{"formula": "LaNbSe4", "sg": "P2/c", "case": "nitrogen dopant on a selenium site", "xc": "ML-r2SCAN+rVV10 with HSE06 band edges", "remark": "further charges may be stable", "transition level above valence band (0/-1) [eV]": 0.09}
{"formula": "Ca6Sb2AsP", "sg": "P21/c", "case": "silver dopant on a calcium site", "xc": "ML-r2SCAN+rVV10 with HSE06 band edges", "remark": "further charges may be stable", "transition level above valence band (0/-1) [eV]": 0.44}
{"formula": "Na3ZrCr2Si2P4S18", "sg": "P21/m", "case": "missing sulfur atom", "xc": "ML-DD-RSH-CAM", "remark": "further charges may be stable", "transition level above valence band (0/-1) [eV]": 2.81}
{"formula": "Ba4Nb2WO12", "sg": "R3m", "case": "nitrogen dopant on an oxygen site", "xc": "ML-HSE06", "remark": "further charges may be stable", "transition level above valence band (0/-1) [eV]": 1.51}
{"formula": "As2SeS2", "sg": "P21/c", "case": "nitrogen dopant on a selenium site", "xc": "ML-HSE06", "remark": "further charges may be stable", "transition level above valence band (0/-1) [eV]": 0.61}
{"formula": "Ga2SiSe", "sg": "I-42d", "case": "gold dopant on a gallium site", "xc": "ML-r2SCAN with HSE06 band edges", "remark": "further charges may be stable", "transition level above valence band (0/-1) [eV]": 0.72}
{"formula": "BaCd2F6", "sg": "I4/mmm", "case": "sodium dopant on a cadmium site", "xc": "ML-HSE06", "remark": "further charges may be stable", "transition level above valence band (0/-1) [eV]": 0.90}
{"formula": "In3AlN4", "sg": "Cm", "case": "scandium dopant on an indium site", "xc": "ML-HSE06", "remark": "further charges may be stable", "transition level above valence band (0/-1) [eV]": 2.30}
{"formula": "RbSn2(PO4)3", "sg": "P-1", "case": "Rb vacancy", "xc": "ML-HSE06", "remark": "further charges may be stable", "transition level above valence band (0/-1) [eV]": 0.73}
{"formula": "MgZn7O8", "sg": "Cm", "case": "Na on Mg's site", "xc": "ML-DD-RSH-CAM", "remark": "further charges may be stable", "transition level above valence band (0/-1) [eV]": 1.61}
{"formula": "La2O2(SO4)", "sg": "C2/c", "case": "fluorine dopant on an oxygen site", "xc": "ML-HSE06", "remark": "further charges may be stable", "transition level above valence band (0/-1) [eV]": 6.53}
{"formula": "Ti2VZnO7", "sg": "R32", "case": "cobalt dopant on a titanium site", "xc": "ML-r2SCAN with HSE06 band edges", "remark": "further charges may be stable", "transition level above valence band (0/-1) [eV]": 1.19}
{"formula": "Ba2NbN3", "sg": "C2/c", "case": "missing nitrogen atom", "xc": "ML-r2SCAN with HSE06 band edges", "remark": "further charges may be stable", "transition level above valence band (0/-1) [eV]": 2.90}
{"formula": "KSH", "sg": "P21/m", "case": "missing hydrogen atom", "xc": "ML-DD-RSH-CAM", "remark": "further charges may be stable", "transition level above valence band (0/-1) [eV]": 3.55}
{"formula": "TlCuO", "sg": "P41", "case": "missing oxygen atom", "xc": "ML-HSE06", "remark": "further charges may be stable", "transition level above valence band (0/-1) [eV]": 1.42}
{"formula": "GeIrSe", "sg": "P21", "case": "arsenic dopant on a selenium site", "xc": "ML-r2SCAN with HSE06 band edges", "remark": "further charges may be stable", "transition level above valence band (0/-1) [eV]": 0.00}
{"formula": "Cu2SO3", "sg": "P21/c", "case": "Cd on Cu's site", "xc": "ML-r2SCAN with HSE06 band edges", "remark": "further charges may be stable", "transition level above valence band (0/-1) [eV]": 2.08}
{"formula": "SiSeS", "sg": "Cmmm", "case": "boron dopant on a silicon site", "xc": "ML-DD-RSH-CAM", "remark": "further charges may be stable", "transition level above valence band (0/-1) [eV]": 1.29}
{"formula": "ZnTiN2", "sg": "P3m1", "case": "zinc-on-nitrogen antisite", "xc": "ML-r2SCAN with HSE06 band edges", "remark": "further charges may be stable", "transition level above valence band (0/-1) [eV]": 1.66}
{"formula": "SnS2", "sg": "P-3m1", "case": "nitrogen dopant on a sulfur site", "xc": "ML-r2SCAN+rVV10 with HSE06 band edges", "remark": "further charges may be stable", "transition level above valence band (0/-1) [eV]": 1.30}
{"formula": "WO(P2O7)", "sg": "C2/m", "case": "F on O's site", "xc": "ML-HSE06", "remark": "further charges may be stable", "transition level above valence band (0/-1) [eV]": 3.62}
{"formula": "CaLaGa3S7", "sg": "P21", "case": "N on S's site", "xc": "ML-DD-RSH-CAM", "remark": "further charges may be stable", "transition level above valence band (0/-1) [eV]": 0.80}
{"formula": "VSbO5", "sg": "P21/c", "case": "nitrogen dopant on an oxygen site", "xc": "ML-DD-RSH-CAM", "remark": "further charges may be stable", "transition level above valence band (0/-1) [eV]": 2.91}
{"formula": "TmNaSe2", "sg": "P212121", "case": "missing sodium atom", "xc": "ML-HSE06", "remark": "further charges may be stable; 4f levels left out", "transition level above valence band (0/-1) [eV]": 0.14}